Al2Zr2O7 (P2_1/c, no. 14), single Al ↔ Zr site swap, charge: 0 by ML-r2SCAN+U → ΔE for site exchange of a nearby atom pair 1.7 eV
NiPo3S6 (R-3, no. 148), single Ni ↔ Po site swap, charge: 0 by ML-DFT-r2SCAN → ΔE for site exchange of a nearby atom pair 1.1 eV
CdSiAs2 (I-42d, no. 122), single Si ↔ Cd site swap, charge: 0 by ML-r2SCAN+rVV10 → ΔE for site exchange of a nearby atom pair 1.8 eV
YSc4In5 (P4/mmm, no. 123), single Sc ↔ In site swap, charge: 0 by ML-DFT-r2SCAN → ΔE for site exchange of a nearby atom pair 1.0 eV
LaYTeO6 (P-31c, no. 163), single La ↔ Te site swap, charge: 0 by ML-DFT-r2SCAN → ΔE for site exchange of a nearby atom pair 4.7 eV
Ba3WO6 (Pa-3, no. 205), single Ba ↔ W site swap, charge: 0 by ML-DFT-r2SCAN → ΔE for site exchange of a nearby atom pair 4.8 eV
Si4Ag5 (Cmmm), Ag and Si on each other's sites, charge: 0 by ML-DFT-r2SCAN → ΔE for site exchange of a nearby atom pair 0.6 eV
Fe2AlGe (Fm-3m, no. 225), single Al ↔ Ge site swap, charge: 0 by ML-DFT-r2SCAN → ΔE for site exchange of a nearby atom pair -0.1 eV
Na2HfSi2O7 (P-1), Na and Si on each other's sites, charge: 0 by ML-DFT-r2SCAN → ΔE for site exchange of a nearby atom pair 4.1 eV
PbS3 (P2_1/m, no. 11), single Pb ↔ S site swap, charge: 0 by ML-r2SCAN+rVV10 → ΔE for site exchange of a nearby atom pair 1.9 eV
Fe4AlSb5 (R3m, no. 160), single Al ↔ Fe site swap, charge: 0 by ML-r2SCAN+rVV10 → ΔE for site exchange of a nearby atom pair 0.2 eV
Cs3TlSe3 (C2/m), Se and Tl on each other's sites, charge: 0 by ML-r2SCAN+rVV10 → ΔE for site exchange of a nearby atom pair 2.4 eV
Ce3AgSiS7 (P6_3, no. 173), single S ↔ Ce site swap, charge: 0 by ML-r2SCAN+rVV10 → ΔE for site exchange of a nearby atom pair 5.6 eV
SrCa2GeS4 (Pm, no. 6), single Sr ↔ Ge site swap, charge: 0 by ML-DFT-r2SCAN → ΔE for site exchange of a nearby atom pair 0.8 eV
Hf10In4Ga8Fe3Ir5 (P4/mmm, no. 123), single Ir ↔ Fe site swap, charge: 0 by ML-DFT-r2SCAN → ΔE for site exchange of a nearby atom pair 0.0 eV
Hf3Si (P4_2/n, no. 86), single Si ↔ Hf site swap, charge: 0 by ML-DFT-r2SCAN → ΔE for site exchange of a nearby atom pair 3.6 eV
Y2ZrS5 (Pnma, no. 62), single Y ↔ Zr site swap, charge: 0 by ML-DFT-r2SCAN → ΔE for site exchange of a nearby atom pair 1.0 eV
CaPd2Si2 (I4/mmm, no. 139), single Pd ↔ Si site swap, charge: 0 by ML-DFT-r2SCAN → ΔE for site exchange of a nearby atom pair 1.2 eV
NbV3Si8 (R3m, no. 160), single Si ↔ Nb site swap, charge: 0 by ML-DFT-r2SCAN → ΔE for site exchange of a nearby atom pair 3.0 eV
Sm3IrO7 (P-1), Ir and Sm on each other's sites, charge: 0 by ML-DFT-r2SCAN → ΔE for site exchange of a nearby atom pair 2.8 eV
HgZnSn2P4 (I-4, no. 82), single P ↔ Hg site swap, charge: 0 by ML-DFT-r2SCAN → ΔE for site exchange of a nearby atom pair 2.2 eV
La4C2BiP (P-6m2, no. 187), single Bi ↔ La site swap, charge: 0 by ML-DFT-r2SCAN → ΔE for site exchange of a nearby atom pair 4.2 eV
CuSnO3 (Pnma), Cu and Sn on each other's sites, charge: 0 by ML-DFT-r2SCAN → ΔE for site exchange of a nearby atom pair 1.5 eV
Pd9Au2Zn (P4/mmm), Pd and Zn on each other's sites, charge: 0 by ML-DFT-r2SCAN → ΔE for site exchange of a nearby atom pair 0.1 eV
Ca4SbTe3 (Pm-3m, no. 221), single Sb ↔ Ca site swap, charge: 0 by ML-DFT-r2SCAN → ΔE for site exchange of a nearby atom pair 3.8 eV
TaOP (Fm-3m, no. 225), single P ↔ O site swap, charge: 0 by ML-DFT-r2SCAN → ΔE for site exchange of a nearby atom pair 3.3 eV
CaCu3 (R-3m, no. 166), single Ca ↔ Cu site swap, charge: 0 by ML-DFT-r2SCAN → ΔE for site exchange of a nearby atom pair 2.0 eV
LaMn5 (P6/mmm, no. 191), single Mn ↔ La site swap, charge: 0 by ML-DFT-r2SCAN → ΔE for site exchange of a nearby atom pair 2.4 eV
BaMg13Zn3O17 (C2/m), O and Mg on each other's sites, charge: 0 by ML-DFT-r2SCAN → ΔE for site exchange of a nearby atom pair 7.6 eV
Ni2As2O7 (P21/c), Ni and As on each other's sites, charge: 0 by ML-r2SCAN+U → ΔE for site exchange of a nearby atom pair 3.6 eV
MnRh4Ir (P4122), Ir and Mn on each other's sites, charge: 0 by ML-DFT-r2SCAN → ΔE for site exchange of a nearby atom pair 0.0 eV
Bi12HfO20 (P321, no. 150), single Bi ↔ Hf site swap, charge: 0 by ML-DFT-r2SCAN → ΔE for site exchange of a nearby atom pair 1.0 eV